ML estimates for materials that may not exist

trigonal La6In2SiS14 (space group P3, #143) by ML-r2SCAN meta-GGA -> electron effective mass 1.17 m₀
SrGa2Ge2O8 (space group P21/c) by ML-r2SCAN meta-GGA -> electron effective mass 0.41 m₀
Hf2MoO7 (space group P21/m) by ML-r²SCAN+rVV10 -> electron effective mass 2.36 m₀
cubic Mg6VO8 (space group Fm-3m, #225) by ML-r²SCAN+U -> electron effective mass 4.6 m₀
orthorhombic C3H10F2N2Pd (space group Pbcm, #57) by ML-r²SCAN+rVV10 -> electron effective mass 2.61 m₀
Na6GaSb3 (space group P21/m) by ML-r²SCAN+rVV10 -> electron effective mass 0.37 m₀
monoclinic Sr2AgP (space group P21, #4) by ML-r²SCAN+rVV10 -> electron effective mass 0.42 m₀
monoclinic C12H8CdI2N2 (space group C2/c, #15) by ML-r²SCAN+rVV10 -> electron effective mass 5.6 m₀
triclinic C35H24N2At14Rh2 (space group P-1, #2) by ML-r²SCAN+rVV10 -> electron effective mass 3.5 m₀
triclinic Rb6Ca2Mn3Tl9Cl30 (space group P-1, #2) by ML-r²SCAN+U+rVV10 -> electron effective mass 7.0 m₀
orthorhombic RbCdVO4 (space group Pna21, #33) by ML-r2SCAN meta-GGA -> electron effective mass 5.9 m₀
triclinic La4FeCo3Te6Se6 (space group P-1, #2) by ML-r²SCAN+U -> electron effective mass 4.3 m₀